{"compound": "TlAlSeS2", "space_group": "Cmc21", "method": "ML-r²SCAN+rVV10 shifted to the HSE06 gap", "theoretical maximum power conversion efficiency of a 0.5 μm thick solar cell from direct absorption [%]": 18}
{"compound": "Zr2Mo3W", "space_group": "R-3m", "method": "ML-DFT-r2SCAN", "total density of states (TDOS) at EF [per eV per atom]": 0.48}